Surrogate-model predictions

Q: What does ML-r2SCAN+rVV10 give for trigonal HfSe2(0001) with a hexagonal K3P(10-10) overlayer?
A: The work of separation is 0.54 J/m².

Q: What does ML-r2SCAN+rVV10 give for tetragonal MoO2(101) with a cubic TmAu(111) overlayer?
A: The work of separation is 3.07 J/m².

Q: What does ML-r2SCAN+rVV10 give for orthorhombic Li2PdO2(011) with a cubic Rb2Se(111) overlayer?
A: The work of separation is 0.47 J/m².

Q: What does ML-r2SCAN+rVV10 give for I4/mmm HfH2(112) on P63/mmc Pt2Si3(0001)?
A: The work of separation is 2.56 J/m².

Task: estimate the ML-r2SCAN+rVV10 result for P63/mmc Hf(0001) on R-3m Bi2Te2Se(0001) (remark: this method failed a lab check: work of separation).
Answer: work of separation 1.97 J/m²

Q: What does ML-r2SCAN+rVV10 give for tetragonal Ir3Si(101) with an ε-Ni3N(0001) overlayer?
A: The work of separation is 4.98 J/m².

Task: estimate the ML-r2SCAN+rVV10 result for rhombohedral InF3(01-12) with a hexagonal ZnO(10-10) overlayer.
Answer: work of separation 0.87 J/m²

Task: estimate the ML-r2SCAN+rVV10 result for Fm-3m ScB12(100) on P21/m Zn3Mo2O9(001) (remark: this method failed a lab check: work of separation).
Answer: work of separation 1.84 J/m²

Task: estimate the ML-r2SCAN+rVV10 result for cubic Nb3Pt(110) with a monoclinic Pd5B2(100) overlayer.
Answer: work of separation 4.13 J/m²

Task: estimate the ML-r2SCAN+rVV10 result for F-43m InSb(100) on F-43m CdTe(100).
Answer: work of separation 0.71 J/m²

Task: estimate the ML-r2SCAN+rVV10 result for hexagonal WC(10-10) with a tetragonal ZrS(001) overlayer.
Answer: work of separation 2.85 J/m²

Q: What does ML-r2SCAN+rVV10 give for cubic YSe(100) with an orthorhombic IrSi(011) overlayer?
A: The work of separation is 2.11 J/m².

Task: estimate the ML-r2SCAN+rVV10 result for R-3m HgIn(10-14) on Cmcm ZrSi2(001).
Answer: work of separation 1.41 J/m²

Q: What does ML-r2SCAN+rVV10 give for Fd-3m TiW(110) [bcc (110)] on F-43m SiC(110) (remark: this method failed a lab check: work of separation)?
A: The work of separation is 5.12 J/m².

Q: What does ML-r2SCAN+rVV10 give for rhombohedral CuGaO2(11-20) with a hexagonal GaN(10-10) overlayer?
A: The work of separation is 1.25 J/m².

Task: estimate the ML-r2SCAN+rVV10 result for hexagonal KSnAs(10-10) with a cubic TiN(100) overlayer (remark: this method failed a lab check: work of separation).
Answer: work of separation 0.67 J/m²

Q: What does ML-r2SCAN+rVV10 give for cubic BaZrO3(100) with an orthorhombic Ca2Si(100) overlayer?
A: The work of separation is 1.7 J/m².

Q: What does ML-r2SCAN+rVV10 give for cubic RuGe(100) with a cubic OsSi(100) overlayer?
A: The work of separation is 4.85 J/m².

Task: estimate the ML-r2SCAN+rVV10 result for tetragonal CdZnTe2(100) [zincblende (110)] with a cubic AlAs(110) overlayer.
Answer: work of separation 0.41 J/m²

Q: What does ML-r2SCAN+rVV10 give for t-HfO2(100) with a cubic antiperovskite K3AuO(110) overlayer?
A: The work of separation is 1.4 J/m².

Q: What does ML-r2SCAN+rVV10 give for cubic YSe(100) with a face-centered cubic Ag(111) overlayer?
A: The work of separation is 1.23 J/m².

Task: estimate the ML-r2SCAN+rVV10 result for matlockite-type BaHBr(001) with a pyrochlore Bi2Ir2O7(100) overlayer (remark: this method failed a lab check: work of separation).
Answer: work of separation 0.34 J/m²

Q: What does ML-r2SCAN+rVV10 give for trigonal CaO2H2(0001) with a CaFe2O4-type SrY2O4(100) overlayer?
A: The work of separation is 0.82 J/m².

Q: What does ML-r2SCAN+rVV10 give for Fm-3m Ba2MgWO6(111) on C2/c SnNb2O6(100)?
A: The work of separation is 1.18 J/m².

Task: estimate the ML-r2SCAN+rVV10 result for tetragonal BaSrTi2O6(100) [perovskite (110)] with an orthorhombic perovskite GdGaO3(001) overlayer.
Answer: work of separation 3.03 J/m²

Task: estimate the ML-r2SCAN+rVV10 result for hexagonal CuAlO2(10-10) with an oP10-CrB4(101) overlayer (remark: this method failed a lab check: work of separation).
Answer: work of separation 1.13 J/m²

Q: What does ML-r2SCAN+rVV10 give for cubic HfC(100) with a body-centered cubic Nb(100) overlayer?
A: The work of separation is 4.5 J/m².

Task: estimate the ML-r2SCAN+rVV10 result for orthorhombic perovskite LaCrO3(001) with an orthorhombic perovskite YScO3(001) overlayer.
Answer: work of separation 3.17 J/m²

Q: What does ML-r2SCAN+rVV10 give for 3R-CuCrO2(1-102) with a monoclinic Nb2Se(100) overlayer (remark: this method failed a lab check: work of separation)?
A: The work of separation is 1.31 J/m².

Task: estimate the ML-r2SCAN+rVV10 result for rhombohedral BaSnF6(01-12) with a WC-type ZrTe(10-11) overlayer (remark: this method failed a lab check: work of separation).
Answer: work of separation 2.08 J/m²

Task: estimate the ML-r2SCAN+rVV10 result for P21/m MoTe2(001) on I4/mmm NbGa3(101).
Answer: work of separation 0.95 J/m²

Q: What does ML-r2SCAN+rVV10 give for orthorhombic Ca2Si(100) with a cubic KBr(100) overlayer?
A: The work of separation is 0.57 J/m².